Crystal, Symmetry, System, Functional, Remark, Result
LiZn(110) (Fd-3m) deposited on cuprous oxide (110) (Pn-3m), -, -, ML-r2SCAN+rVV10 with HSE06 band edges, this method failed a lab check, electron Schottky barrier 0.66 eV
4H-SiC(000-1)–rhenium monosilicide interface, -, -, ML-r2SCAN, -, interfacial energy 1.94 J/m^2
zinc telluride (110)–ScCo interface, -, -, ML-r2SCAN with HSE06 band edges, this method failed a lab check, electron Schottky barrier 0.74 eV
monoclinic Ba4PdN, C2/m, (31-1) facet, ML-r2SCAN, -, E_surf 0.28 J/m^2
Ba3Sb/amorphous hafnium oxide interface, -, -, ML-r2SCAN, a learned potential made the glass, work per unit area to separate the interface without relaxation 2.36 J/m^2
melt-quenched amorphous Si0.71La0.19B0.1OxNy (N/(N+O) = 0.11), -, -, ML-r2SCAN+rVV10, a learned potential made the glass, density 3.26 g/cm3
orthorhombic stannic pyrophosphate (SnP2O7), Fdd2, -, ML-r2SCAN, -, ε_elec from r2SCAN 2.63
monoclinic Mg2Pd2Zn3, C2/m, -, ML-r2SCAN, -, formation energy -0.45 eV per atom
trigonal CsAgCdTe2, P3m1, -, ML-r2SCAN+rVV10, -, predicted energy gap 0.72 eV
monolayer GeS on HfTe2, -, -, ML-r2SCAN+rVV10, -, energy per unit area to separate the interface into unrelaxed slabs 0.27 J/m^2
orthorhombic Ra2SrO3, Immm, -, ML-DD-RSH-CAM with spin-orbit coupling, -, predicted energy gap 4.44 eV
lanthanum(111)/Ta-terminated 211 MAX-type Ta2AlC(0001) interface, -, -, ML-r2SCAN+rVV10, this method failed a lab check, interface separation energy 3.07 J/m^2